Output of a DFT surrogate for possibly hypothetical materials.

KNaCrAgO4 in P1 / ML-PBEsol / bulk modulus: 41.1 GPa
Ir(111)/single-layer MoSSe (S side down) / ML-r²SCAN+rVV10 with HSE06 band edges (remark: this method failed a lab check) / n-type SBH: 0.71 eV
B1 AlN, Mg_Al defect / ML-DD-RSH-CAM (remark: further charges may be stable) / acceptor ionization energy (1−/0): 0.30 eV
Se₃Si in Cmcm, no. 63 / ML-r²SCAN+rVV10 / predicted energy gap: 0.34 eV
In0.6875Ga0.3125As0.0625P0.9375/In0.625Ga0.375As on GaAs(110) / ML-HSE06 + spin-orbit coupling (remark: this method failed a lab check) / E_v(first layer) - E_v(second layer): -0.58 eV
Sn–As–Te–S glass (9 at.% Sn, 15 at.% As, 9 at.% Te and 67 at.% S) / ML-r²SCAN+rVV10 (remark: a learned potential made the glass) / gravimetric density: 3.30 g/cm³
CaCs₂O₆P₂ in R3̄m, no. 166, Vac_O⁰ defect, O-rich / ML-r2SCAN / ΔE_f: 5.10 eV
Al₃Sc(111) on a X1 oxyorthosilicate-type La₂SiO₅(1̄01) substrate / ML-r²SCAN+rVV10 with HSE06 band edges / n-type SBH: 2.14 eV